Estimates for ideal, clean interfaces

| formula | theory | remark | work of separation [J/m²] |
|---|---|---|---|
| tetragonal WB (112) on anti-Ruddlesden-Popper Ca4P2O (001) | estimated r2SCAN+rVV10 | this method failed a lab check: work of separation | 1.7 |
| orthorhombic Bi2O2S (011) on hexagonal ZnS (10-10) | estimated r2SCAN+rVV10 | - | 0.68 |
| rhombohedral SrSn2As2 (0001) on cubic ZrRu (110) | estimated r2SCAN+rVV10 | - | 1.87 |
| C15 ScNi2 (111) on orthorhombic RuB2 (100) | estimated r2SCAN+rVV10 | - | 4.73 |
| I41/amd Mo2N(100) on I4/mmm WSi2(001) | estimated r2SCAN+rVV10 | - | 3.38 |
| Fm-3m Co2MnSi(111) on Fm-3m Mg2Ge(111) | estimated r2SCAN+rVV10 | this method failed a lab check: work of separation | 2.38 |
| tetragonal CoPt (101) on olivine-type BeAl2O4 (100) | estimated r2SCAN+rVV10 | this method failed a lab check: work of separation | 1.96 |
| CrB-type NiB (010) on CsCl-type ThTe (110) | estimated r2SCAN+rVV10 | - | 2.25 |
| interface between Ni (111) and scheelite-structured CaMoO4 (001) | estimated r2SCAN+rVV10 | this method failed a lab check: a work of adhesion's change between two substrates | 1.02 |
| Pnnm PtGe2(110) on F-43m CdS(110) | estimated r2SCAN+rVV10 | this method failed a lab check: work of separation | 0.69 |
| cubic YB12 (111) on rhombohedral ZnTiO3 (0001) | estimated r2SCAN+rVV10 | this method failed a lab check: work of separation | 1.34 |
| cubic ScPt (110) on cubic Cu3Au (110) | estimated r2SCAN+rVV10 | - | 2.88 |
| trigonal IrGe4 (0001) on hexagonal Tm (0001) | estimated r2SCAN+rVV10 | - | 3.73 |
| rock-salt TbTe (100) on tetragonal AgGaSe2 (101) | estimated r2SCAN+rVV10 | this method failed a lab check: work of separation | 0.95 |
| tetragonal TiAl3 (112) on anti-ThCr2Si2-type Gd2BiO2 (101) | estimated r2SCAN+rVV10 | - | 1.3 |
| cubic LaSb (100) on monoclinic TaON (100) | estimated r2SCAN+rVV10 | this method failed a lab check: work of separation | 1.03 |
| bcc W (110) on rhombohedral CaSnF6 (01-12) | estimated r2SCAN+rVV10 | this method failed a lab check: work of separation | 0.67 |
| fcc Al (100) on tetragonal CaMoO4 (001) | estimated r2SCAN+rVV10 | this method failed a lab check: work of separation | 0.84 |
| β′-NbRu (111) on fcc Ag (111) | estimated r2SCAN+rVV10 | - | 2.88 |
| P2/c InTaO4(010) on Fd-3m C(110) | estimated r2SCAN+rVV10 | - | 2.25 |
| CsCl-type PrCd (111) on tetragonal Na2HgO2 (110) | estimated r2SCAN+rVV10 | this method failed a lab check: work of separation | 1.8 |
| B2 YAg (100) on cubic BeSe (100) | estimated r2SCAN+rVV10 | this method failed a lab check: work of separation | 2.13 |
| orthorhombic LaInO3 (110) on chalcopyrite MgGeP2 (100) | estimated r2SCAN+rVV10 | - | 1.73 |
| half-Heusler HoNiSb (110) on PuBr3-type DyCl3 (001) | estimated r2SCAN+rVV10 | - | 0.81 |
| Zn(0001) on TiAl-ended Ti3AlN(111) (antiperovskite structure) | estimated r2SCAN+rVV10 | this method has passed no lab check, and failed one on pairs that react | 2.78 |
| TiSi2 (111) [Fddd] on monoclinic Y2Si2O7 (010) | estimated r2SCAN+rVV10 | this method failed a lab check: work of separation | 1.31 |
| orthorhombic Ca2SiO4 (110) on hexagonal ZnO (10-10) | estimated r2SCAN+rVV10 | - | 1.07 |
| Pnnm CuSe2(010) on Pnma IrSi(101) | estimated r2SCAN+rVV10 | - | 1.3 |
| monoclinic Hf2Te (001) on orthorhombic CaAg (010) | estimated r2SCAN+rVV10 | - | 0.96 |
| interface between Re (0001) and N-terminated TaN (10−12) (tungsten carbide type) | estimated r2SCAN+rVV10 | this method has passed no lab check, and failed one on pairs that react | 3.14 |
| Fm-3m TaC(100) on Fm-3m PaAs(100) | estimated r2SCAN+rVV10 | - | 1.67 |
| tetragonal Sn (101) on cubic InAs (110) | estimated r2SCAN+rVV10 | this method failed a lab check: work of separation | 0.78 |